Surrogate-model predictions for materials that may not exist (not calculations)

Crystal  Symmetry  System  Functional  Remark  Result
orthorhombic Mo14WV  Cmmm, #65  (201) slab  ML-r2SCAN  -  work function Φ 4.3 eV
monoclinic Bi3NaS5  C2/c, #15  -  ML-r2SCAN+rVV10  -  static εr 76
P-3m1 Ge2Sb2Te5(0001) on Pm-3m SrZrO3(100)  -  -  ML-r2SCAN+rVV10 with HSE06 band edges  -  barrier height for holes going from Ge2Sb2Te5 to SrZrO3 1.4 eV
YBe2(ZrO3)2(OH)·H2O  P1  -  ML-r2SCAN+rVV10  -  shear modulus μ 74 GPa
amorphous Ge80Y20 oxynitride with 30% N  -  -  ML-r2SCAN  a learned potential made the glass  per-atom formation energy -1.9 eV atom⁻¹
junction between PbSnO3 and Ba0.5Ca0.5TiO3 on a (001) PrScO3 substrate  -  -  an ML model of a dielectric-dependent hybrid with spin–orbit coupling  this method failed a lab check  barrier height for electrons going from PbSnO3 to Ba0.5Ca0.5TiO3 -0.2 eV
glassy (SiO2)0.889(B2O3)0.067(P2O5)0.044  -  -  ML-r2SCAN with HSE06's shift  a learned potential made the glass; this method failed a lab check  estimated Tauc optical gap 8.1 eV
glassy Ge11Si23Se66 (at.%)  -  -  ML-r2SCAN with HSE06's shift  a learned potential made the glass; this method failed a lab check  estimated Tauc optical gap 2.0 eV